Machine-learning estimates, not calculations

Pbcn Rh2O3(010) on Fd-3m Gd2Sn2O7(110); ML-predicted r2SCAN+rVV10; work of separation 1.3 J/m²
Re(0001) on SrO(110) (rock salt structure); ML-predicted r2SCAN+rVV10 (remark: this method failed a lab check: a work of adhesion's change between two substrates); work of separation 1.4 J/m²
Cs₂PtC₂(101̄0)/CaTiO₃(001) interface; ML-predicted r2SCAN+rVV10; work of separation 0.5 J/m²
ScSb(100)/tetragonal BaTiO₃(100) interface; ML-predicted r2SCAN+rVV10 (remark: this method failed a lab check: work of separation); work of separation 1.6 J/m²
Fe₃Al(111)/VTc(111) interface; ML-predicted r2SCAN+rVV10; work of separation 6.3 J/m²
C2/c Pd5B2(201) on Fm-3m HfN(100); ML-predicted r2SCAN+rVV10; work of separation 2.8 J/m²
I4/mmm La2O2Te(101) on R3m Sb2TeSe2(0001); ML-predicted r2SCAN+rVV10; work of separation 0.4 J/m²
Ir(100)/FeAs₂(101) interface; ML-predicted r2SCAN+rVV10 (remark: this method failed a lab check: work of separation); work of separation 3.7 J/m²
Pt₆Si₅(001)/LaTe(100) interface; ML-predicted r2SCAN+rVV10; work of separation 1.9 J/m²
Hf(101̄1)/Ti₃AlN(100) interface; ML-predicted r2SCAN+rVV10; work of separation 3.6 J/m²
AlP(110)/Sr₂GeSe₄(100) interface; ML-predicted r2SCAN+rVV10; work of separation 0.6 J/m²
I4/mcm Cr5B3(112) on Pm-3m HoTl(100); ML-predicted r2SCAN+rVV10; work of separation 3.9 J/m²
P63/mcm Zr5Al3C(10-10) on R-3m RbNdSe2(10-11); ML-predicted r2SCAN+rVV10 (remark: this method failed a lab check: work of separation); work of separation 1.1 J/m²
WC(101̄0)/BaCu₂S₂(100) interface; ML-predicted r2SCAN+rVV10 (remark: this method failed a lab check: work of separation); work of separation 2 J/m²
Pb(100)/Ti₃Ge(110) interface; ML-predicted r2SCAN+rVV10; work of separation 1.8 J/m²
hexagonal MoTe₂(0001)/Ba₂ZnN₂(001) interface; ML-predicted r2SCAN+rVV10; work of separation 0.6 J/m²